None of the values below was calculated or measured; each is a machine-learned estimate of what the named method would yield. Some random noise has been added.

For the Nᵢ–Sb_N complex in hexagonal BN, the binding energy (positive if they attract) (between neutral defects) expected from estimated HSE is about 4.2 eV.
Density functional theory with estimated HSE puts the binding energy (cost of moving the two defects far apart, all species neutral) for arsenic on the Te sublattice in the first coordination shell of the cadmium-on-Te substitution in single-layer MoTe2 at about 1.0 eV.
Note on La on Y's site next to interstitial N in cubic Y2O3 (Ia-3): E_bind (neutral defects, positive if bound) with estimated HSE is 0.4 eV.
For a nearest-neighbor Cl_{i}–Se_{N} pair in c-boron nitride, the estimated HSE E_bind for neutral defects (positive means attraction) is 3.49 eV.
When the tungsten–vacancy complex (W$_\text{i}$–Vac$_\text{Ca}$) in fluorite CaF$_{2}$ is treated with estimated HSE, the binding energy (positive if they attract) (between neutral defects) is 12.0 eV.
The estimated HSE result for the E_bind for neutral defects (positive = bound) of an antimony–nickel defect pair (Sb_S–Ni_i) in 2H-tungsten(IV) sulfide (#194) is 0.9 eV.
The estimated HSE prediction for the pair binding energy (positive means attraction) for neutral defects of a defect pair of a Ga substitutional on B and Al in an interstitial position in hexagonal boron nitride is 2.42 eV.
Estimated HSE predicts the binding energy of the complex for neutral pair from neutral constituents (positive = bound) for fluorine in an interstitial position paired with copper in an interstitial position (F_{i}–Cu_{i}) in fluorite CeO2 to be 2.5 eV.
The estimated HSE value of the pair binding energy (neutral defects, isolated defects minus complex) for a Br–Pd defect pair (Br_O–Pd_Ti) in anatase titanium dioxide (I4_1/amd, no. 141) is 4.0 eV.
Checked the estimated HSE pair binding energy (neutral pair from neutral constituents, positive = bound) for an Au–Cu defect pair (Au_{W}–Cu_{W}) in 2H-S2W (P63/mmc) and got 0.9 eV.
For the Pd interstitial complexed with the Hf interstitial (Pd_i–Hf_i) in rhombohedral LaAlO3 (R-3c), the estimated HSE Eb for neutral defects (positive means attraction) is 1.3 eV.
Entry for the $\mathrm{N_{i}}$–$\mathrm{In_{Cu}}$ center in cuprite cuprous oxide: estimated HSE binding energy (positive if they attract) (between neutral defects) = about 2.0 eV.
